formula  space group  method  reflectance (λ = 633 nm) [%]
Sn₄Ag₄In₃Hf₆Ba  #194  ML-r²SCAN  51.5
Zr2Al3IrGa4  I4/mmm  ML-r²SCAN  56.3
Cu₂Ti₂Mg₂O  #139  ML-r²SCAN  53.7
Ti₂NbSc  #123  ML-r²SCAN  54.5
Ba2Pd6AlGe  R-3m  ML-r²SCAN  50.1
PtPd₂LaSi  #107  ML-r²SCAN  53.2
Ga₄AuPt₂Sr  #160  ML-r²SCAN  68.7
BiSn₄Ba₃  #11  ML-r2SCAN+rVV10  45.2